{"compound": "cesium octahydrotriborate (CsB3H8)", "space_group": "#176", "method": "ML-r²SCAN", "mean electron effective mass [electron masses]": 1.07}
{"compound": "PdSn4 in contact with BeTe(001)", "method": "ML-r²SCAN", "interface energy [J/m²]": 0.54}
{"compound": "GeSi4C5", "space_group": "#186", "method": "ML-DD-RSH-CAM with spin-orbit coupling", "estimated band gap [eV]": 3.20}
{"compound": "C in Mo at 400 K", "method": "ML-r²SCAN", "free energy of segregation to grain boundaries [eV]": -2.27}
{"compound": "Cd2TeS", "space_group": "#156", "system": "H in an interstitial position", "method": "ML-HSE06", "remark": "further charges may be stable", "transition level above valence band (+1/0) [eV]": 0.95}
{"compound": "Hf3Zr2Ga5C10", "space_group": "#148", "system": "(01-12) slab", "method": "an ML model of the study of adsorption in HSE06+D4 (starting from r²SCAN's structures)", "adsorption energy of H by HSE06+D4 [eV]": -1.34}
{"compound": "HgTiMoO6", "space_group": "Pbcn", "method": "ML-HSE06", "electronic permittivity": 5.35}
{"compound": "Ba2PtAuIn4", "space_group": "#38", "method": "ML-r²SCAN", "formation energy [eV per atom]": -0.70}
{"compound": "CaIn2Sb2", "space_group": "P63/mmc", "system": "(10-14) surface", "method": "ML-r²SCAN+rVV10", "surface energy [J/m²]": 0.69}
{"compound": "GdGaO3(001) grown on RbDyO2(10-14)", "method": "ML-r²SCAN+rVV10 with HSE06 band edges", "remark": "4f levels left out", "valence offset (film less substrate) [eV]": -0.49}
{"compound": "BaCu2O2", "space_group": "#141", "system": "La-for-Ba substitution", "method": "ML-HSE06", "remark": "further charges may be stable", "transition level above valence band (+1/0) [eV]": 2.61}
{"compound": "amorphous Mo87Si13 oxide", "method": "ML-r²SCAN with HSE06's shift", "remark": "a learned potential made the glass; this method failed a lab check", "estimated Tauc gap [eV]": 3.95}
{"compound": "Ta5Se8", "space_group": "#12", "method": "ML-HSE06", "estimated band gap [eV]": 0.00}
{"compound": "amorphous Zn69In23Ga8 oxide", "method": "ML-r²SCAN", "remark": "a learned potential made the glass", "static dielectric constant": 13.3}
{"compound": "Cr(110) on SnO2(101) (rutile structure)", "method": "ML-r²SCAN+rVV10 with HSE06 band edges", "electron barrier [eV]": -0.37}
{"compound": "MnCu2Al in contact with AlAs(001)", "method": "ML-r²SCAN", "interface energy [J/m²]": 1.55}
{"compound": "RbLiO", "space_group": "P4/nmm", "method": "ML-r²SCAN", "hole mass [m_e]": 3.04}
{"compound": "Bi2GeSe4", "space_group": "#160", "system": "(0001) slab", "method": "ML-r²SCAN+rVV10", "surface energy [J/m²]": 0.16}
{"compound": "Ca2ScAg4Sb9", "space_group": "#2", "method": "ML-r²SCAN+rVV10", "estimated band gap [eV]": 0.00}
{"compound": "TiSi", "space_group": "Pnma", "system": "(112) surface", "method": "ML-RPBE", "adsorption energy of N by RPBE [eV]": -0.85}
{"compound": "Y2SiO5", "space_group": "Cmm2", "method": "ML-HSE06", "estimated band gap [eV]": 6.18}
{"compound": "AgTaSeO6", "space_group": "P312", "system": "(0001) surface", "method": "ML-r²SCAN", "ionization potential [eV]": 5.81}
{"compound": "Pnma ZrPtGe(100) on R-3m Bi2Te2S(0001)", "method": "ML-r²SCAN+rVV10", "remark": "this method failed a lab check", "work of separation [J/m²]": 1.90}
{"compound": "manganese tellurite (MnTeO3)", "space_group": "#62", "method": "ML-r²SCAN+U", "hole mass [m_e]": 3.24}